Estimated by a model fitted to DFT

[ML-r2SCAN+rVV10] Ba3MgNb2O9(01-11) [P-3m1] covered by V3B2(100) [P4/mbm] (remark: this method failed a lab check: work of separation): work per unit area to separate the interface into two free surfaces = 2.75 J m⁻²
[ML-r2SCAN+rVV10] HfC(100) [Fm-3m] covered by Hf2Si(001) [I4/mcm]: work per unit area to separate the interface into two free surfaces = 3.64 J m⁻²
[ML-r2SCAN+rVV10] CdBr2(0001) [P6_3mc] covered by RbSmO2(0001) [R-3m]: work per unit area to separate the interface into two free surfaces = 0.26 J m⁻²
[ML-r2SCAN+rVV10] Fm-3m Co2MnSi(110) on F-43m SiC(110) (remark: this method failed a lab check: work of separation): work per unit area to separate the interface into two free surfaces = 3.2 J m⁻²
[ML-r2SCAN+rVV10] LiCl(100) [Fm-3m] covered by ZnO2H2(101) [P2_12_12_1]: work per unit area to separate the interface into two free surfaces = 0.4 J m⁻²
[ML-r2SCAN+rVV10] F-43m BN(110) on Pnma Sn2S3(001): work per unit area to separate the interface into two free surfaces = 0.37 J m⁻²
[ML-r2SCAN+rVV10] BaHBr(001) [P4/nmm] covered by Mo3Te4(10-11) [R-3] (remark: this method failed a lab check: work of separation): work per unit area to separate the interface into two free surfaces = 0.28 J m⁻²
[ML-r2SCAN+rVV10] PdSe2(001) [Pbca] covered by Pd(100) [Fm-3m] (remark: this method failed a lab check: work of separation): work per unit area to separate the interface into two free surfaces = 1.81 J m⁻²
[ML-r2SCAN+rVV10] GeTe(110) [Fm-3m] covered by Rb2PtS2(011) [Immm]: work per unit area to separate the interface into two free surfaces = 0.37 J m⁻²
[ML-r2SCAN+rVV10] Pm-3m Cu3Au(111) on Pm-3m Fe4N(100): work per unit area to separate the interface into two free surfaces = 3.4 J m⁻²
[ML-r2SCAN+rVV10] C2/m Ni3Sn4(100) on Cmc21 Bi2SiO5(100) (remark: this method failed a lab check: work of separation): work per unit area to separate the interface into two free surfaces = 1.44 J m⁻²
[ML-r2SCAN+rVV10] P42/mnm TiO2(110) on Pnma BaH2(001): work per unit area to separate the interface into two free surfaces = 0.97 J m⁻²
[ML-r2SCAN+rVV10] PdCoO2(01-15) [R-3m] covered by Ti5Si3(0001) [P6_3/mcm]: work per unit area to separate the interface into two free surfaces = 4.74 J m⁻²
[ML-r2SCAN+rVV10] YbIn(111) [Pm-3m] covered by Co2MnGe(111) [Fm-3m]: work per unit area to separate the interface into two free surfaces = 3.17 J m⁻²
[ML-r2SCAN+rVV10] interface between CoAl(110) and Ti2N(101) (remark: this method has passed no lab check, and failed one on pairs that react): reversible work per unit area to separate the interface into two free surfaces = 3.11 J m⁻²
[ML-r2SCAN+rVV10] CuGaSe2(103) [I-42d] covered by NbPd3(112) [I4/mmm] (remark: this method failed a lab check: work of separation): work per unit area to separate the interface into two free surfaces = 2.15 J m⁻²